{"compound": "Rb2Zr3Ag6Au4Se12", "space_group": "#8", "method": "ML-r²SCAN+rVV10 shifted to the HSE06 gap", "refractive index at long wavelengths": 2.74}
{"compound": "BaSrSb2S5", "space_group": "#155", "method": "ML-r²SCAN+rVV10 shifted to the HSE06 gap", "refractive index at long wavelengths": 2.67}
{"compound": "Fr3AlH6", "space_group": "#225", "method": "ML-r²SCAN shifted to the HSE06 gap", "refractive index at long wavelengths": 1.86}
{"compound": "Nb3O7F", "space_group": "#65", "method": "ML-r²SCAN shifted to the HSE06 gap", "refractive index at long wavelengths": 2.29}
{"compound": "Eu2H2ClF", "space_group": "#99", "method": "ML-r²SCAN+rVV10 shifted to the HSE06 gap", "refractive index at long wavelengths": 2.00}
{"compound": "C7H13Cl3CdAs2", "space_group": "#9", "method": "ML-r²SCAN+rVV10 shifted to the HSE06 gap", "refractive index at long wavelengths": 1.80}
{"compound": "C12H8F2N4Pd", "space_group": "#14", "method": "ML-r²SCAN+rVV10 shifted to the HSE06 gap", "refractive index at long wavelengths": 1.86}
{"compound": "Ra2AlO3F", "space_group": "#107", "method": "ML-r²SCAN shifted to the HSE06 gap", "refractive index at long wavelengths": 1.86}
{"compound": "K2Na2SnTe4", "space_group": "#12", "method": "ML-r²SCAN+rVV10 shifted to the HSE06 gap", "refractive index at long wavelengths": 2.53}
{"compound": "Mg7(HAsSe4)4(AsSe4)2", "space_group": "#2", "method": "ML-r²SCAN shifted to the HSE06 gap", "refractive index at long wavelengths": 2.62}
{"compound": "K2Na4Sb3AsSe6", "space_group": "#31", "method": "ML-r²SCAN+rVV10 shifted to the HSE06 gap", "refractive index at long wavelengths": 2.57}
{"compound": "MnGaF5", "space_group": "C2/c", "method": "ML-r²SCAN shifted to the HSE06 gap", "refractive index at long wavelengths": 1.462}